These calculated values have been blurred a little, so none is exact.

The approximate r²SCAN value of the segregation energy at the deepest site for W in Ti at 650 K is about -0.51 eV.
The value we adopt for the approximate PBE0 transition level above valence band (+4/+1) of the C–H complex (C_{N}–Hᵢ) in wurtzite AlN (remark: C_N–H_i(+4) may not be converged) is about 0.94 eV.
The segregation energy (from the interior of Al0.25Ga0.75As) that approximate HSE06 assigns to In in place of Al or Ga at the interface of Al0.25Ga0.75As on GaAs(001) (1.56×10¹⁴ per cm²) is about 0.0 eV.
Approximate HSE06 puts the metastable transition level below conduction band (0/-1) for the Ge–O complex (Ge_{Si}–O_{N}) in β-Si₃N₄ at about 2.86 eV.
The approximate HSE06 + spin-orbit coupling value of the hole barrier from the first layer into the second for Mg0.1875Cd0.0625Zn0.75O/ZnO on GaN(0001) (remark: this method failed a lab check: barrier for holes) is about 0.04 eV.
As for In for Si in plane 4 (site 4, with 4 Si as neighbours) at a contact of amorphous Ti0.50Si0.50 on Si, sample 3, the shift of the electron barrier with approximate r²SCAN (VASP, relaxed, k points: 4, spin orbit: False) comes out at 0.4 eV.
The approximate HSE06 number for the binding energy (positive if they attract) (between neutral defects) of the N–C complex (N_{C}–Cᵢ) in C (Fd-3m) is 5.32 eV.
Evaluating the top of the highest hop in which the guest moves for the Ta–vacancy pair moving on the Ti sublattice in C54 TiSi₂ with approximate r²SCAN gives 5.02 eV.
The approximate HSE06 prediction for the migration barrier (within the (0 0 1) plane) of diffusion of interstitial Ga in wurtzite ZnO (+3 charge state) (remark: In r2SCAN a form with the displaced host atom further from the guest, or the host further rearranged, lies up to 0.3 eV below the lowest compact form) is about 0.8 eV.
Approximate HSE06 puts the binding energy (positive if they attract) (between neutral defects) for Cl on O's site next to Na on Cu's site in Cu2O (Pn-3m) at about 1.0 eV.
According to approximate HSE06, the partition energy (inside AlAs less inside GaAs) for Al- or Ga-site In at the AlAs-on-GaAs(001) interface (1.56×10¹⁴ per cm²) equals about -0.02 eV.
For In₀.₂₅Ga₀.₇₅As₀.₈₇₅Sb₀.₁₂₅/GaAs (substrate: In₀.₆₈₇₅Al₀.₃₁₂₅P(001)), approximate HSE06 + spin-orbit coupling gives the hole barrier from the first layer into the second as 0.13 eV.
For the binding energy (positive if they attract) (As_N(0) + Mn_Ga(+1) → As_N–Mn_Ga(+1)) of the As–Mn complex (As_{N}–Mn_{Ga}) in wurtzite GaN (P6₃mc), approximate HSE06 yields 1.31 eV.
